Approximate values: calculated results with some random noise added.

For the transition level below conduction band (+2/+1) for an O_{C}-O_{C} pair in diamond (C), the approximate hybrid DFT (HSE06) value is 3.9 eV.
The transition level below conduction band (+1/-1) obtained with approximate hybrid DFT (HSE06) for Si_{Al} in sapphire (Al2O3) is 0.94 eV.
The short answer is that the approximate hybrid DFT (HSE06) transition level below conduction band (+2/0) for F on C's site next to Ga on Si's site in 4H-SiC (P63mc) is about 1.78 eV.
Question: For an As_{N}-F_{i} pair in gallium nitride GaN (remark: the host may rearrange around As_N–F_i(+1); As_N–F_i can rearrange into a lower defect; the host may rearrange around As_N–F_i(+3)), what is the transition level below conduction band (+3/+1) in approximate hybrid DFT (HSE06)? Answer: about 2.62 eV.
The transition level below conduction band (+1/0) obtained with approximate hybrid DFT (HSE06) for a Li_{Ga}-N_{O} pair in monoclinic Ga2O3 is about 1.01 eV.
For the transition level below conduction band (+4/+2) of a Ca_{Al}-N_{O} pair in alpha-Al2O3 (R-3c) (remark: Ca_Al–N_O(+4) can rearrange into a lower defect; Ca_Al–N_O(+4) may not be converged; the host may rearrange around Ca_Al–N_O(+2); the host may rearrange around Ca_Al–N_O(+4)), approximate hybrid DFT (HSE06) yields 7.32 eV.
System: a F_{O}-V_{O} pair in rutile SnO2 (P4_2/mnm); functional: approximate hybrid DFT (HSE06); transition level below conduction band (+3/+1): 0.6 eV.
Using approximate hybrid DFT (HSE06), we find that the transition level below conduction band (-1/-2) for an O_{P}-V_{P} pair in gallium phosphide GaP (remark: O_P–v_P(-1) can rearrange into a lower defect; the host may rearrange around O_P–v_P(-1); O_P–v_P(-2) can rearrange into a lower defect; O_P–v_P can rearrange into a lower defect) is -0.5 eV.
Approximate hybrid DFT (HSE06) predicts the transition level below conduction band (+2/0) for a Si_{Y}-Zr_{Y} pair in bixbyite Y2O3 to be 1.22 eV.
The transition level below conduction band (+1/0) that approximate hybrid DFT (HSE06) assigns to B on Mg's site next to Ti on Mg's site in MgO (Fm-3m) (remark: B_Mg–Ti_Mg can rearrange into a lower defect) is about 0.64 eV.
The transition level below conduction band (+2/+1) that approximate hybrid DFT (HSE06) assigns to a Sc_{Hf}-Sr_{Hf} pair in polar orthorhombic HfO2 (Pca2_1) (remark: the host may rearrange around Sc_Hf–Sr_Hf(+2); the host may rearrange around Sc_Hf–Sr_Hf(+1)) is about 5.44 eV.
Density functional theory with approximate hybrid DFT (HSE06) puts the transition level below conduction band (+4/+1) for a N_{O}-H_{i} pair in rutile GeO2 (P4_2/mnm) (remark: N_O–H_i(+4) may not be converged) at 3.78 eV.
In this work, the transition level below conduction band (-1/-2) for Ge on Al's site next to Hf on Al's site in wurtzite AlN (P63mc) at the approximate hybrid DFT (HSE06) level is 0.05 eV.
What does approximate hybrid DFT (HSE06) give for the transition level below conduction band (+6/+4) of a N_{O}-V_{O} pair in m-ZrO2 (remark: N_O–v_O(+6) may not be converged)? about 3.7 eV.
The approximate hybrid DFT (HSE06) prediction for the transition level below conduction band (-1/-2) of a Cl_{C}-F_{i} pair in 4H-SiC (P6_3mc) (remark: at or just beyond a band edge in HSE06) is 0.2 eV.
The transition level below conduction band (+2/+1) obtained with approximate hybrid DFT (HSE06) for an As_{Si}-V_{C} pair in 4H-SiC (P6_3mc) is 2.56 eV.
Approximate hybrid DFT (HSE06) puts the transition level below conduction band (+1/0) for a C_{Si}-Sb_{Si} pair in Si at about 0.53 eV.
